Hi all, just a reminder that the ML-estimated ion-clamped dielectric constant of Cs$_2$S$_2$Se$_3$O$_{16}$ is 2.29.